Machine-learning estimates, not calculations

{"formula": "Fm-3m TaN(100) on Pm-3m Na3OCl(110)", "xc": "ML-estimated r2SCAN+rVV10", "remark": "this method failed a lab check: work of separation", "work of separation [J/m²]": 0.4}
{"formula": "LaPd3 (110) [Pm-3m] grown on PdCu3 (110) [Pm-3m]", "xc": "ML-estimated r2SCAN+rVV10", "work of separation [J/m²]": 3.11}
{"formula": "P-6m2 WC(10-10) on P4/nmm CaHBr(001)", "xc": "ML-estimated r2SCAN+rVV10", "remark": "this method failed a lab check: work of separation", "work of separation [J/m²]": 0.28}
{"formula": "PbZrO3 (100) [Pbam] grown on AgLaOS (102) [P4/nmm]", "xc": "ML-estimated r2SCAN+rVV10", "work of separation [J/m²]": 1.35}
{"formula": "R-3m Cs2O(0001) on F-43m SiC(111)A", "xc": "ML-estimated r2SCAN+rVV10", "work of separation [J/m²]": 0.78}
{"formula": "F-43m InSb(110) on Pm-3m Ca3PN(110)", "xc": "ML-estimated r2SCAN+rVV10", "work of separation [J/m²]": 1.13}
{"formula": "Fd-3m LiGa(100) on Fm-3m Al(100)", "xc": "ML-estimated r2SCAN+rVV10", "work of separation [J/m²]": 1.49}
{"formula": "Cmc21 MoP2(111) on Fm-3m NaCl(100)", "xc": "ML-estimated r2SCAN+rVV10", "remark": "this method failed a lab check: work of separation", "work of separation [J/m²]": 0.3}